Estimates for ideal, clean interfaces

1. Pb(001) on HfSiO4(100) (zircon structure): surrogate r²SCAN+rVV10 (remark: this method failed a lab check: a work of adhesion's change between two substrates) reversible work per unit area to separate the interface into two free surfaces 0.4 J/m^2
2. F-43m BAs (110) covered by P4mm BaTiO<sub>3</sub> (110): surrogate r²SCAN+rVV10 work per unit area to separate the interface into two free surfaces 1.5 J/m^2
3. Cmc2<sub>1</sub> Ag<sub>2</sub>GeS<sub>3</sub> (100) covered by I-42d CuGaS<sub>2</sub> (101): surrogate r²SCAN+rVV10 work per unit area to separate the interface into two free surfaces 0.6 J/m^2
4. Cmmm Ta<sub>5</sub>B<sub>6</sub> (010) covered by Pnma Pt<sub>2</sub>Ge<sub>3</sub> (100): surrogate r²SCAN+rVV10 work per unit area to separate the interface into two free surfaces 4 J/m^2
5. P4<sub>2</sub>/mnm FeF<sub>2</sub> (001) covered by Fm-3m LaBi (100): surrogate r²SCAN+rVV10 (remark: this method failed a lab check: work of separation) work per unit area to separate the interface into two free surfaces 1.8 J/m^2
6. film of Al (001) on MgCO<sub>3</sub> (10−14): surrogate r²SCAN+rVV10 (remark: this method failed a lab check: a work of adhesion's change between two substrates) reversible work per unit area to separate the interface into two free surfaces 0.3 J/m^2
7. Pm-3m CoGa (110) covered by I4/m Zr<sub>5</sub>Te<sub>4</sub> (100): surrogate r²SCAN+rVV10 work per unit area to separate the interface into two free surfaces 1 J/m^2
8. Ce(111) on Nb2O5(110) (B-type pentoxide structure): surrogate r²SCAN+rVV10 (remark: this method failed a lab check: a work of adhesion's change between two substrates) reversible work per unit area to separate the interface into two free surfaces 2.7 J/m^2
9. Fm-3m BaTe (100) covered by Fm-3m Ag (111): surrogate r²SCAN+rVV10 (remark: this method failed a lab check: work of separation) work per unit area to separate the interface into two free surfaces 0.7 J/m^2
10. Cmcm SrSn(010) on I-42d ZnSiAs2(110): surrogate r²SCAN+rVV10 (remark: this method failed a lab check: work of separation) work per unit area to separate the interface into two free surfaces 0.9 J/m^2
11. P6<sub>3</sub>/mmc Sr (10-10) covered by P6<sub>3</sub>/mmc Hf (10-11): surrogate r²SCAN+rVV10 work per unit area to separate the interface into two free surfaces 1.7 J/m^2
12. P6<sub>3</sub>mc KSnAs (10-10) covered by Fd-3m MgCu<sub>2</sub> (111): surrogate r²SCAN+rVV10 (remark: this method failed a lab check: work of separation) work per unit area to separate the interface into two free surfaces 1.3 J/m^2
13. Fm-3m ScS (100) covered by Pm-3m PrHg (100): surrogate r²SCAN+rVV10 work per unit area to separate the interface into two free surfaces 1.7 J/m^2
14. Fm-3m YB<sub>12</sub> (110) covered by Pm-3m HfRu (110): surrogate r²SCAN+rVV10 work per unit area to separate the interface into two free surfaces 4.3 J/m^2
15. film of W (110) on ZrN (110): surrogate r²SCAN+rVV10 (remark: this method has passed no lab check, and failed one on pairs that react) reversible work per unit area to separate the interface into two free surfaces 4.1 J/m^2
16. Fm-3m InTe(100) on R-3m NaTmS2(10-14): surrogate r²SCAN+rVV10 (remark: this method failed a lab check: work of separation) work per unit area to separate the interface into two free surfaces 0.5 J/m^2
17. Cmcm ZrSi(010) on Pm-3n Mo3Ga(100): surrogate r²SCAN+rVV10 work per unit area to separate the interface into two free surfaces 3.4 J/m^2
18. Fm-3m YP(100) on P63/mmc NiAs(10-11): surrogate r²SCAN+rVV10 work per unit area to separate the interface into two free surfaces 1.6 J/m^2
19. Ia-3 Sc<sub>2</sub>O<sub>3</sub> (100) covered by I4/mcm Fe<sub>2</sub>B (001): surrogate r²SCAN+rVV10 (remark: this method failed a lab check: work of separation) work per unit area to separate the interface into two free surfaces 1.4 J/m^2
20. film of CuAu (101) on NbB (111): surrogate r²SCAN+rVV10 (remark: this method has passed no lab check, and failed one on pairs that react) reversible work per unit area to separate the interface into two free surfaces 3.2 J/m^2
21. Fd-3m LaRh<sub>2</sub> (100) covered by P6<sub>3</sub>/mmc V<sub>2</sub>GaC (0001): surrogate r²SCAN+rVV10 work per unit area to separate the interface into two free surfaces 3.9 J/m^2
22. P6<sub>3</sub>/mmc Ru (10-11) covered by C2/m NbTe<sub>2</sub> (20-1): surrogate r²SCAN+rVV10 work per unit area to separate the interface into two free surfaces 2.1 J/m^2
23. F-43m InP (110) covered by P6<sub>3</sub>/mmc V<sub>2</sub>GaC (10-10): surrogate r²SCAN+rVV10 (remark: this method failed a lab check: work of separation) work per unit area to separate the interface into two free surfaces 1.1 J/m^2
24. R-3m NaInSe<sub>2</sub> (01-12) covered by Ibam Ba<sub>2</sub>ZnBi<sub>2</sub> (011): surrogate r²SCAN+rVV10 work per unit area to separate the interface into two free surfaces 0.8 J/m^2
25. I4/mcm Nb5Ge3(110) on Fm-3m CoSi2(110): surrogate r²SCAN+rVV10 work per unit area to separate the interface into two free surfaces 4 J/m^2
26. C2/m Nb<sub>2</sub>Se (001) covered by Fd-3m LaNi<sub>2</sub> (110): surrogate r²SCAN+rVV10 work per unit area to separate the interface into two free surfaces 2 J/m^2
27. Im-3m W(111) on P63/mmc Zr3Al3C5(0001): surrogate r²SCAN+rVV10 work per unit area to separate the interface into two free surfaces 3.3 J/m^2
28. Pm-3m ScAl<sub>3</sub> (100) covered by Cmcm HfSi<sub>2</sub> (010): surrogate r²SCAN+rVV10 work per unit area to separate the interface into two free surfaces 2.9 J/m^2
29. Pm-3m UO<sub>3</sub> (110) covered by I-4 ZnAl<sub>2</sub>Te<sub>4</sub> (100): surrogate r²SCAN+rVV10 work per unit area to separate the interface into two free surfaces 0.8 J/m^2
30. Fm-3m LiCl (100) covered by C2/c LuNbO<sub>4</sub> (010): surrogate r²SCAN+rVV10 work per unit area to separate the interface into two free surfaces 0.9 J/m^2
31. P6<sub>3</sub>/mmc MoTe<sub>2</sub> (0001) covered by P-3m1 La<sub>2</sub>O<sub>3</sub> (0001): surrogate r²SCAN+rVV10 work per unit area to separate the interface into two free surfaces 0.4 J/m^2
32. Pnma SrZnO<sub>2</sub> (001) covered by R-3m NaTmS<sub>2</sub> (10-14): surrogate r²SCAN+rVV10 work per unit area to separate the interface into two free surfaces 1.1 J/m^2